Surrogate-model predictions

Formula; Space group; Case; Method; Remark; Result
wurtzite aluminium nitride; -; interstitial O next to interstitial H; surrogate HSE06; shallow levels aren't counted; (-/3-) charge transition level above the VBM 4.78 eV
4H-SiC; P63mc; In on Si's site next to Sb on Si's site; ML-predicted HSE06; shallow levels aren't counted; (+/0) charge transition level above the VBM 0.04 eV
alpha-aluminium oxide; R3̄c, no. 167; Cl at the O position next to Cd at the Al position; ML-predicted HSE06; shallow levels aren't counted; (2+/+) charge transition level above the VBM 0.42 eV
tetragonal zirconium(IV) silicate; I4₁/amd, no. 141; O self-interstitial next to Hf at the Zr position; ML-HSE06; shallow levels aren't counted; (+/0) charge transition level above the VBM 0.96 eV
cubic scandium(III) oxide; Ia3̄, no. 206; S at the O position next to Li at the Sc position; ML-HSE06; shallow levels aren't counted; (4+/2+) charge transition level above the VBM 0.99 eV
monoclinic ZrO2; P21/c; Ca on Zr's site next to a vacancy of Zr; ML-estimated HSE06; shallow levels aren't counted; (0/2-) charge transition level above the VBM 1.53 eV
2H-molybdenum(IV) sulfide; P6₃/mmc, no. 194; interstitial H next to Y at the Mo position; ML-predicted HSE06; shallow levels aren't counted; (0/-) charge transition level above the VBM 0.25 eV
ceria (CeO2); Fm-3m; Mn on Ce's site next to Na on Ce's site; ML-predicted HSE06; shallow levels aren't counted; (4-/5-) charge transition level above the VBM 3 eV
cubic magnesium monoxide; Fm3̄m, no. 225; interstitial H next to Br at the O position; ML-estimated HSE06; shallow levels aren't counted; (2+/0) charge transition level above the VBM 4.36 eV
alpha-gallium mononitride; -; Ti at the Ga position next to C at the N position; ML-HSE06; shallow levels aren't counted; (+/0) charge transition level above the VBM 0.11 eV
monoclinic indium gallium zinc oxide; P2/m, no. 10; interstitial Co next to Re at the Ga position, compositionally ordered alloy; surrogate HSE06; shallow levels aren't counted; (3+/2+) charge transition level above the VBM 1.81 eV
monoclinic hafnium dioxide; P2₁/c, no. 14; interstitial Mn next to In at the Hf position; ML-HSE06; shallow levels aren't counted; (0/-) charge transition level above the VBM 3.7 eV
rutile germanium oxide; P4₂/mnm, no. 136; interstitial Cr next to a Ge vacancy defect; ML-predicted HSE06; shallow levels aren't counted; (2+/+) charge transition level above the VBM 0.65 eV
hexagonal lanthanum(III) oxide; P3̄m1, no. 164; O vacancy defect next to C at the La position; surrogate HSE06; shallow levels aren't counted; (3+/+) charge transition level above the VBM 3.73 eV
alpha-quartz silicon(IV) oxide; P3₂21, no. 154; interstitial Cu next to B at the Si position; ML-HSE06; shallow levels aren't counted; (0/2-) charge transition level above the VBM 6.86 eV
tetragonal hafnium(IV) silicate; I4₁/amd, no. 141; interstitial Be next to F at the O position; estimated HSE06; shallow levels aren't counted; (3+/+) charge transition level above the VBM 4.03 eV